Properties predicted by machine learning for materials that may not exist.

With ML-r2SCAN+rVV10 with HSE06 band edges, we obtain for the Cr(100)/SnS2 monolayer junction (remark: this method failed a lab check) an n-SBH of 0.8 eV.
With ML-r2SCAN+rVV10, we obtain for AsBaSe4Te2 (#23) a predicted VBM–CBM gap of 0.0 eV.
Calculations on Tl-doped Ti at 400 K with ML-r²SCAN yield a free energy change per solute atom on segregation from the bulk to grain boundaries of -0.4 eV.
With ML-r2SCAN+rVV10, we obtain for amorphous Zn47Li26Nb16Mo11 oxide (remark: a learned potential made the glass) a Young's modulus of 77 GPa.
With ML-r²SCAN, we obtain for amorphous Al0.89La0.06Y0.05O1.35N0.1 (remark: a learned potential made the glass) a total dielectric constant (electronic + ionic) of 10.
Calculations on Al3Ga on top of a-HfO2 with ML-r²SCAN (remark: a learned potential made the glass) yield an ideal work of separation with unrelaxed surfaces of 2.0 J m⁻².
Calculations on amorphous ZnO–WO3–GeO2 (64 mol% ZnO, 20 mol% WO3, 16 mol% GeO2) with ML-r2SCAN+rVV10 (remark: a learned potential made the glass) yield an energy of formation from the elements of -1.8 eV per atom.
Calculations on B2Bi2Li2O11Si2 (#9) with ML-r²SCAN yield an effective mass of electrons of 1.2 m0.